Estimated by a model fitted to DFT

3C-SiC (F-43m), vanadium (V, which isn't a vacancy) on Si's site next to interstitial Li by estimated HSE => binding energy (neutral defects, positive means attraction) 1.26 eV